# Values estimated by a neural network for known or invented materials

Formula; Space group; Case; Method; Remark; Result
amorphous Si50B50 oxynitride with 55% N; -; -; ML-r2SCAN; a learned potential made the glass; static relative permittivity 5.30
Na2ZnGeS4; #82; -; ML-r2SCAN; -; bulk modulus 37.2 GPa
BaHfSeTe2; Pnma; -; ML-r2SCAN+rVV10; -; shear modulus 25.3 GPa
Ra4Zr3TiO12; I4mm; Ra migration by the vacancy mechanism, charge: 2, path: the easiest; ML-r2SCAN on a learned potential's paths; -; barrier height for migration 4.18 eV
Y6AsGe2S3; #12; -; ML-r2SCAN+rVV10; -; shear modulus 56 GPa
AgZnAsS4; #33; (110) facet, from the bulk band edges; ML-HSE06; -; ionization potential (IP) 6.85 eV
dirhodium phosphide (Rh2P); #58; -; ML-r2SCAN; -; E_form -0.74 eV/atom
CdLa2Ga4TiO12; #2; -; ML-r2SCAN; -; ion-clamped dielectric constant 4.24
orthorhombic Ag3Sn(100)/hexagonal SrAgP(10-10); -; -; ML-r2SCAN+rVV10; this method failed a lab check; work of separation 1.01 J m⁻²
Hf8Cu3Ni4Au; #139; -; ML-r2SCAN; -; bare plasma frequency ω_pl 3.43 eV
Zr2Si on a diamond(111) substrate; -; -; ML-r2SCAN with HSE06 band edges; this method failed a lab check; n-type barrier height 4.05 eV
Nb5Mn2C3; #166; -; ML-r2SCAN+rVV10; -; shear modulus 93 GPa